Estimates from a network trained on simulations for known or invented materials

Ag2NiRhF8 in No. 10
functional: ML-r2SCAN+U
maximum integrated spin magnetization within an atomic sphere: 1.7 μB

Ir2NbGa in No. 123
functional: ML-r2SCAN meta-GGA
intensity reflection coefficient at 450 nm: 54 %

Sc8SbSi7O28 in No. 8
functional: ML-r2SCAN shifted to the HSE06 gap
long-wavelength refractive index: 1.9

C2H6BrCuO7 in No. 14
functional: ML-r2SCAN+rVV10 shifted to the HSE06 gap
direct absorption onset at α = 1 μm⁻¹: 3.5 eV